Surrogate-model predictions

Compound; Functional; Work of separation W_sep [J/m^2]
Nb (100) (Im-3m)/LuS (100) (Fm-3m) junction; surrogate r2SCAN+rVV10; 2.2
Ni5Ge3 (110) (C2)/Cd (10-11) (P6_3/mmc) junction; surrogate r2SCAN+rVV10; 2.2